Machine-learning estimates for real and hypothetical materials (not calculations):

## I4/mmm MoSi2(001) on Pm-3m TaIr3(110), fit 2
ML-r2SCAN+rVV10 results
remark: this method failed a lab check
ideal work of separation: 5.3 J m⁻²

## YHfAl₆ (P4/mmm)
ML-r²SCAN results
bulk elastic modulus: 95 GPa

## CuGe3O9 (Cc)
ML-r2SCAN+U results
predicted band-gap energy: 0.9 eV

## amorphous silicon aluminum zirconium oxynitride (Si₀.₆₈Al₀.₂₂Zr₀.₁O₁.₃₂₈N₀.₃₇₅)
ML-r2SCAN+rVV10 results
remark: a learned potential made the glass
formation energy per atom: -2.6 eV per atom

## SrAl₂Ge (Pnma)
ML-r²SCAN results
predicted band-gap energy: 0.0 eV

## amorphous silicon magnesium lanthanum oxynitride (Si₀.₅₅Mg₀.₂₄La₀.₂₁O₀.₈₆₂N₀.₅₂₈)
ML-r²SCAN results
remark: a learned potential made the glass
predicted band gap E_g including band-tail states: 3.2 eV

## In0.375Ga0.625As0.0625Sb0.9375/In0.1875Al0.8125As0.4375Sb0.5625 on InP(001)
ML-HSE06+SOC results
remark: this method failed a lab check
conduction band offset of In₀.₁₈₇₅Al₀.₈₁₂₅As₀.₄₃₇₅Sb₀.₅₆₂₅ with respect to In₀.₃₇₅Ga₀.₆₂₅As₀.₀₆₂₅Sb₀.₉₃₇₅: 0.3 eV

## amorphous Ge₀.₇₄Sc₀.₂₆O₁.₈₇
an ML model of a learned potential results
ρ_mass: 3.5 g/cm^3

## Sn (101)/monolayer GeS
ML-r2SCAN+rVV10 results
unrelaxed separation energy per unit area: 0.5 J m⁻²

## Li2AgAs (Cmcm), Sr on Ag's site
ML-r2SCAN+rVV10 with HSE06 band edges results
remark: further charges may be stable
(+1/0) level relative to the valence band maximum: 0.7 eV

## Ir₄ZnB₃ (Pmmm)
ML-r²SCAN results
ΔH_f: -0.3 eV per atom

## La₂Sr (Immm)
ML-r²SCAN results
plasma frequency ω_p: 2.5 eV

## Sc₄TiN₅ (001) (I4/m)
ML-r²SCAN results
workfunction: 2.5 eV

## Sn₀.₁₂₅Si₀.₈₇₅/Mg₀.₁₈₇₅Zn₀.₈₁₂₅Se heterojunction on a (110) GaAs substrate
ML-HSE06+SOC results
remark: this method failed a lab check
conduction band offset of Zn₀.₈₁₂₅Mg₀.₁₈₇₅Se with respect to Si₀.₈₇₅Sn₀.₁₂₅: 0.3 eV

## amorphous Sn65Zn15Si11In9 oxide
ML-r2SCAN+rVV10 results
remark: a learned potential made the glass
mass density ρ_m: 6.1 g/cm^3

## AgSn₁₂Si₁₆P₃ (P1)
ML-r²SCAN results
ΔH_f: 0.1 eV per atom